1L-PtS₂ in contact with VN(100) | ML-r2SCAN+rVV10 with HSE06 band edges (remark: this method failed a lab check) | electron barrier 0.65 eV
monolayer BiOBr on CuZn(110) | ML-r2SCAN+rVV10 with HSE06 band edges (remark: this method failed a lab check) | electron barrier -0.25 eV
monolayer GaS on Bi(0001) | ML-r2SCAN+rVV10 with HSE06 band edges (remark: this method failed a lab check) | electron barrier 0.48 eV
1L-SnO in contact with AuAl₂(111) | ML-r2SCAN+rVV10 with HSE06 band edges (remark: this method failed a lab check) | electron barrier 1.62 eV
monolayer h-BN on Ni(100) | ML-r2SCAN+rVV10 with HSE06 band edges (remark: this method failed a lab check) | electron barrier 2.19 eV
1L-GaTe in contact with TiN(100) | ML-r2SCAN+rVV10 with HSE06 band edges (remark: this method failed a lab check) | electron barrier 0.18 eV
1L-WSSe (S side down) in contact with Tl(0001) | ML-r2SCAN+rVV10 with HSE06 band edges (remark: this method failed a lab check) | electron barrier 0.21 eV
1L-GaTe in contact with Mg(101̄0) | ML-r2SCAN+rVV10 with HSE06 band edges (remark: this method failed a lab check) | electron barrier 0.38 eV
monolayer SnSe2 on ZrSiTe | ML-r2SCAN+rVV10 with HSE06 band edges (remark: this method failed a lab check) | electron barrier 0.24 eV
monolayer BiOCl on VTe2 | ML-r2SCAN+rVV10 with HSE06 band edges (remark: this method failed a lab check) | electron barrier 0.18 eV
1L-phosphorene in contact with Ir(111) | ML-r2SCAN+rVV10 with HSE06 band edges (remark: this method failed a lab check) | electron barrier 0.39 eV
1L-PtSe₂ in contact with Os(0001) | ML-r2SCAN+rVV10 with HSE06 band edges (remark: this method failed a lab check) | electron barrier 1.14 eV
1L-Bi₂Te₃ in contact with Co(101̄0) | ML-r2SCAN+rVV10 with HSE06 band edges (remark: this method failed a lab check) | electron barrier -0.70 eV
monolayer TiS3 on ZrN(100) | ML-r2SCAN+rVV10 with HSE06 band edges (remark: this method failed a lab check) | electron barrier 0.11 eV
1L-WSSe (S side down) in contact with Ni(100) | ML-r2SCAN+rVV10 with HSE06 band edges (remark: this method failed a lab check) | electron barrier 0.70 eV
1L-ZrSe₃ in contact with ZrN(100) | ML-r2SCAN+rVV10 with HSE06 band edges (remark: this method failed a lab check) | electron barrier 0.29 eV
monolayer α-In2Se3 (tetrahedral In down) on TiTe2 | ML-r2SCAN+rVV10 with HSE06 band edges (remark: this method failed a lab check) | electron barrier 1.00 eV
1L-α-In₂Se₃ (octahedral In down) in contact with 1T-TaS₂ | ML-r2SCAN+rVV10 with HSE06 band edges (remark: this method failed a lab check) | electron barrier 0.01 eV
1L-α-In₂Se₃ (octahedral In down) in contact with ZrN(100) | ML-r2SCAN+rVV10 with HSE06 band edges (remark: this method failed a lab check) | electron barrier -0.46 eV
monolayer WSe2 on Rh(111) | ML-r2SCAN+rVV10 with HSE06 band edges (remark: this method failed a lab check) | electron barrier 0.98 eV
1L-PtS₂ in contact with Cd(0001) | ML-r2SCAN+rVV10 with HSE06 band edges (remark: this method failed a lab check) | electron barrier 0.62 eV
1L-antimonene in contact with AuIn₂(111) | ML-r2SCAN+rVV10 with HSE06 band edges (remark: this method failed a lab check) | electron barrier 0.73 eV
monolayer GaSe on V(110) | ML-r2SCAN+rVV10 with HSE06 band edges (remark: this method failed a lab check) | electron barrier 1.46 eV
1L-GaTe in contact with ZrN(100) | ML-r2SCAN+rVV10 with HSE06 band edges (remark: this method failed a lab check) | electron barrier 0.30 eV
monolayer arsenene on Tl(10-10) | ML-r2SCAN+rVV10 with HSE06 band edges (remark: this method failed a lab check) | electron barrier 0.52 eV
monolayer SnO on Hf(10-10) | ML-r2SCAN+rVV10 with HSE06 band edges (remark: this method failed a lab check) | electron barrier 1.90 eV
1L-MoS₂ in contact with IrTe₂ | ML-r2SCAN+rVV10 with HSE06 band edges (remark: this method failed a lab check) | electron barrier 0.79 eV
1L-antimonene in contact with Mo(111) | ML-r2SCAN+rVV10 with HSE06 band edges (remark: this method failed a lab check) | electron barrier 1.03 eV
monolayer SnSe2 on Sb(01-12) | ML-r2SCAN+rVV10 with HSE06 band edges (remark: this method failed a lab check) | electron barrier 0.13 eV
monolayer MoSSe (Se side down) on Nb(110) | ML-r2SCAN+rVV10 with HSE06 band edges (remark: this method failed a lab check) | electron barrier 0.88 eV
1L-WSSe (S side down) in contact with Sn(101) | ML-r2SCAN+rVV10 with HSE06 band edges (remark: this method failed a lab check) | electron barrier 0.53 eV
monolayer PtTe2 on ZrTe2 | ML-r2SCAN+rVV10 with HSE06 band edges (remark: this method failed a lab check) | electron barrier 0.88 eV